Surrogate-model predictions

HfZrO4 [Pc], vacant Zr site immediately neighbouring one F atom in an interstitial position, an ordered alloy by ML-predicted HSE06 => neutral binding energy 1.88 eV
alpha-Al2O3 [R-3c], B_Al-C_Al pair by ML-HSE06 => Fermi-level-dependent binding energy at the conduction band's bottom 1.96 eV
diamond (C), complex of a Ru_C substitution and a Li interstitial by ML-HSE06 => binding energy at E_F = the valence band's top -1 eV
orthorhombic Si2N2O, C on O's site next to interstitial Na by ML-estimated HSE06 => fixed-charge binding energy for C_O(-1) + Na_i(+1) → C_O–Na_i(0) 1.29 eV